Estimates for ideal, clean interfaces

Fm-3m SnTe(100) on P63mc CdS(11-20) / ML-estimated r2SCAN+rVV10 / work of separation: 0.4 J/m²
Ti8Se3(001)/Ge(110) interface / ML-estimated r2SCAN+rVV10 (remark: this method failed a lab check: work of separation) / work of separation: 2.5 J/m²
Cu2O(111)/ZnGa2O4(111) interface / ML-estimated r2SCAN+rVV10 / work of separation: 1.9 J/m²
Ti3Se4(10-10)/Hf(0001) interface / ML-estimated r2SCAN+rVV10 / work of separation: 2.3 J/m²
NbP(101)/SrY2O4(001) interface / ML-estimated r2SCAN+rVV10 (remark: this method failed a lab check: work of separation) / work of separation: 1.4 J/m²
Ni3Se2(10-11)/PtSb(10-11) interface / ML-estimated r2SCAN+rVV10 / work of separation: 1.4 J/m²
ZrB2(0001)/rhombohedral LaAlO3(01-12) interface / ML-estimated r2SCAN+rVV10 (remark: this method failed a lab check: work of separation) / work of separation: 2 J/m²
Sc2C(0001)/SrS2(112) interface / ML-estimated r2SCAN+rVV10 (remark: this method failed a lab check: work of separation) / work of separation: 3.4 J/m²
CeO2(111)/Sr3SiO(100) interface / ML-estimated r2SCAN+rVV10 / work of separation: 1.3 J/m²
V2C(010)/MgAl2Se4(0001) interface / ML-estimated r2SCAN+rVV10 (remark: this method failed a lab check: work of separation) / work of separation: 1 J/m²
InN(0001)B/tetragonal ZrO2(101) interface / ML-estimated r2SCAN+rVV10 / work of separation: 2.6 J/m²
AgMg(110) coating on ZnF2(100) / ML-estimated r2SCAN+rVV10 (remark: this method has passed no lab check, and failed one on pairs that react) / work of separation: 1.1 J/m²
R-3m TlBiTe2(10-14) on P42/mnm MgSb2O6(100) / ML-estimated r2SCAN+rVV10 / work of separation: 0.9 J/m²
GdSb(100)/Gd2BiO2(001) interface / ML-estimated r2SCAN+rVV10 / work of separation: 1.5 J/m²
CoF2(110)/trigonal GeO2(10-10) interface / ML-estimated r2SCAN+rVV10 / work of separation: 1.3 J/m²
MgTe(10-10)/BaGeF6(10-10) interface / ML-estimated r2SCAN+rVV10 / work of separation: 0.4 J/m²